Estimated by a model fitted to DFT

Calculations on P-3m1 Li2CeN2(0001) on Fm-3m Rb2TeCl6(111) with ML-estimated r2SCAN+rVV10 yield a work of separation of 0.81 J/m².
With ML-estimated r2SCAN+rVV10, we obtain for PtSn (101̄0) [P6₃/mmc]/ScAuSn (110) [F4̄3m] (remark: this method failed a lab check: work of separation) a work of separation of 1.87 J/m².
Calculations on Fm-3m HgPo(100) on P4/nmm CaHCl(001) with ML-estimated r2SCAN+rVV10 (remark: this method failed a lab check: work of separation) yield a work of separation of 0.3 J/m².
Calculations on Cr₃C₂ (001) [Pnma]/HoTe (100) [Fm3̄m] with ML-estimated r2SCAN+rVV10 yield a work of separation of 2.27 J/m².
With ML-estimated r2SCAN+rVV10, we obtain for P-421m BaSe3(100) on P63/mmc BN(0001) a work of separation of 0.23 J/m².
Calculations on SrCaSn (001) [Pnma]/YOF (0001) [R3̄m] with ML-estimated r2SCAN+rVV10 yield a work of separation of 0.47 J/m².
Calculations on HfIr₃ (111) [Pm3̄m]/Cu₂GeTe₃ (121) [Imm2] with ML-estimated r2SCAN+rVV10 yield a work of separation of 2.76 J/m².
Calculations on In (101) [I4/mmm]/As₂S₃ (010) [P2₁/c] with ML-estimated r2SCAN+rVV10 (remark: this method failed a lab check: work of separation) yield a work of separation of 0.36 J/m².
With ML-estimated r2SCAN+rVV10, we obtain for Bi (011̄2) [R3̄m]/CdSe (101̄0) [P6₃mc] (remark: this method failed a lab check: work of separation) a work of separation of 0.36 J/m².
With ML-estimated r2SCAN+rVV10, we obtain for LuNbO₄ (110) [C2/c]/BeO₂H₂ (001) [P2₁2₁2₁] a work of separation of 0.97 J/m².
Calculations on LaRh₂ (111) [Fd3̄m]/SrHg (100) [Pm3̄m] with ML-estimated r2SCAN+rVV10 yield a work of separation of 2.08 J/m².
With ML-estimated r2SCAN+rVV10, we obtain for LaTaO₄ (100) [P2₁/c]/La₂Zr₂O₇ (110) [Fd3̄m] a work of separation of 1.32 J/m².